Surrogate-model predictions

ML-estimated r2SCAN+rVV10 run on Pm-3m PdCu3(100) on P21/c Ba2Bi2O5(100) (remark: this method failed a lab check: work of separation) finished: work of separation per unit area = 1.12 J/m2